Rough figures, taken from calculations and perturbed at random

{"compound": "α-Al2O3", "space_group": "R-3c", "system": "nearest-neighbor pair of a Ti atom occupying an Al site and La replacing an Al atom", "method": "approximate HSE06", "energy gain upon La_Al(0) + Ti_Al(0) → La_Al–Ti_Al(0) [eV]": -0.14}
{"compound": "HfO2", "system": "Ta_i^+2, monoclinic, unpaired electrons: 1", "method": "approximate HSE06", "migration barrier (along [1 0 1]) [eV]": 3.64}
{"compound": "wurtzite GaN", "system": "Al on Ga's site next to C on N's site", "method": "approximate HSE06", "binding energy of the -1 complex [eV]": -0.28}
{"compound": "4H-SiC", "system": "nearest-neighbour pair of the Al_Si substitutional defect and a single F interstitial", "method": "approximate HSE06", "binding energy with pair and constituents neutral [eV]": 2.62}